Crystal  Space group  System  Theory  % of heat-carrying phonon scattering from 4ph processes
Ti2Ni2AsSb  I-42d  at 300 kelvin  ML-r²SCAN  2.5